Properties predicted by machine learning for real and hypothetical materials

ML-r2SCAN+rVV10 run on tetragonal BeSiSb₂ (001) surface (No. 122), from the bulk band edges finished: ionization potential = 4.82 eV
ML-r2SCAN+U+rVV10 run on monoclinic Cs₂MoBr₄F₂ (No. 12) finished: mean electron mass = 22.1 electron masses
ML-r2SCAN run on rhombohedral calcium platinum oxide CaPtO₂ (011̄2) surface (No. 166) finished: adsorption energy of H2O by r2SCAN = -1.01 eV
ML-r2SCAN run on orthorhombic scandium aluminum germanide Sc₂AlGe₃ (No. 25) finished: estimated band gap = 0.00 eV
ML-r2SCAN+rVV10 run on Ag2MgGeTe4 (I-42m), neutral Te vacancy, Te-rich finished: defect formation energy = 1.76 eV
ML-r2SCAN run on orthorhombic ThB₂C (No. 51) finished: plasma frequency = 4.24 eV
ML-r2SCAN run on orthorhombic Ti-Mn-Co-Cu compound Ti₃Mn₇Co₇Cu₂ (No. 24) finished: plasma frequency = 2.26 eV
ML-r2SCAN+rVV10 run on TaCl2F2 (Immm), neutral F vacancy, F-rich finished: defect formation energy = 5.69 eV